Estimates, from a fitted model

ML-estimated bandgap [eV]:
CoFeTiO4: 1.63
YIn2BiS6: 1.39
MgScAsO: 1.60
Al0.64Ga0.36As: 2.17
SrCaZnP2: 1.75
Bi2Te0.04Se2.96: 0.36
RbAg7O4: 1.52
Cs3SrTe3: 2.62
S2Cr2N2O17: 2.77
Ag2HgSe2: 0.82
Cs12Ba4Na6S13: 3.41
Sb2.4Ta1.6BaO11 (R3): 3.63
Sn0.7885Ge0.0415V0.155S2: 1.73
As0.5Sb2.5Cl8: 3.55
Si0.41Ge0.59C: 2.65
BaTm2O4: 5.14
KAlI3: 3.39
Cs2AgBi0.11Sb0.89Br6: 2.14
ZnAgAs: 0.43
Sr2AlAgS4: 2.85
NaSr2O4: 3.90
SrYb2Si3S10 (P21/m): 2.36
CdSiAg2S4: 2.72
KTmP4O12: 7.59
La1.2Sr2.43Ca0.27RuO7.31: 1.51
AgEuPSe4: 2.01
NaSm0.95Ce0.05TiO4: 3.92
CuRe1.9Cl0.1O8 (C2/m): 2.42
CaLa2IrO6: 0.72
Cd3S4 (I-43d): 2.06
Ba0.96Sr0.04Ag2GeS4: 2.01
Na4P1.84As0.16Hg (R-3m): 1.44